Crystal & Method & Remark & Work of separation [J/m²] \\
\hline
cubic ScPt$_3$(100) on a cubic BeS(100) substrate & ML-r²SCAN+rVV10 & this method failed a lab check & 2.22 \\
orthorhombic SrGd$_2$O$_4$(001) on a trigonal Sb$_2$Te(0001) substrate & ML-r²SCAN+rVV10 & this method failed a lab check & 0.43 \\
antifluorite Li$_2$O(111) on a rhombohedral Ba$_3$W$_2$O$_9$(01$\bar{1}$2) substrate & ML-r²SCAN+rVV10 & this method failed a lab check & 0.49 \\
hexagonal MoTe$_2$(0001) on a tetragonal HgCdTe$_2$(001) [zincblende (100)] substrate & ML-r²SCAN+rVV10 & this method failed a lab check & 0.27 \\
hexagonal VB$_2$(10$\bar{1}$2) on a scheelite-type CaZnF$_4$(101) substrate & ML-r²SCAN+rVV10 & this method failed a lab check & 1.75 \\
I4/mcm Ta5Si3(110) on I-42d CuInSe2(110) & ML-r²SCAN+rVV10 & this method failed a lab check & 2.55 \\
orthorhombic RbO(001) on a tetragonal AlGaAs$_2$(100) [zincblende (110)] substrate & ML-r²SCAN+rVV10 & this method failed a lab check & 0.32 \\
L12 NbRh$_3$(110) on a tetragonal AlInAs$_2$(001) [zincblende (100)] substrate & ML-r²SCAN+rVV10 & this method failed a lab check & 2.98 \\
cubic Ar(111) on a cubic AlSb(110) substrate & ML-r²SCAN+rVV10 & this method failed a lab check & 0.12 \\
tetragonal TiAlN$_2$(001) [rock salt (100)] on a tetragonal Pr$_2$O$_2$Te(101) substrate & ML-r²SCAN+rVV10 & this method failed a lab check & 1.12 \\
hexagonal NbN(10$\bar{1}$2) on a cubic GaAs(110) substrate & ML-r²SCAN+rVV10 & this method failed a lab check & 2.60 \\
orthorhombic Sc$_2$Se$_3$(001) on an α-W(110) substrate & ML-r²SCAN+rVV10 & this method failed a lab check & 1.93 \\
P6/mmm LaZn5(10-10) on P63mc AlN(11-20) & ML-r²SCAN+rVV10 & this method failed a lab check & 1.86 \\
hexagonal CdS(0001)A on a cubic Si(100) substrate & ML-r²SCAN+rVV10 & this method failed a lab check & 1.60 \\
ε-GaSe(0001) on a hexagonal MnAs(10$\bar{1}$0) substrate & ML-r²SCAN+rVV10 & this method failed a lab check & 0.25 \\
trigonal BaMg$_2$Bi$_2$(0001) on an orthorhombic SiS$_2$(100) substrate & ML-r²SCAN+rVV10 & this method failed a lab check & 0.21 \\
Pnma ZrGe(110) on I-42d CdGeAs2(110) & ML-r²SCAN+rVV10 & this method failed a lab check & 1.51 \\
Fm-3m PbTe(110) on I-42d CuGaS2(110) & ML-r²SCAN+rVV10 & this method failed a lab check & 0.42 \\
tetragonal ZnSiAs$_2$(101) on a cubic GaSb(110) substrate & ML-r²SCAN+rVV10 & this method failed a lab check & 0.71 \\
hexagonal Zr(10$\bar{1}$1) on a TiSi2-type RuAl$_2$(001) substrate & ML-r²SCAN+rVV10 & this method failed a lab check & 3.87 \\
cubic PtSn$_2$(111) on a tetragonal BaMoO$_4$(112) substrate, fit 2 & ML-r²SCAN+rVV10 & this method failed a lab check & 0.45 \\
cubic PbTiO$_3$(110) on a tetragonal CuAlS$_2$(101) substrate, fit 2 & ML-r²SCAN+rVV10 & this method failed a lab check & 1.42 \\
rock-salt KF(100) on a cubic InAs(111)A substrate & ML-r²SCAN+rVV10 & this method failed a lab check & 0.41 \\
Pnma ZrPtGe(001) on Fm-3m YSb(100) & ML-r²SCAN+rVV10 & this method failed a lab check & 1.94 \\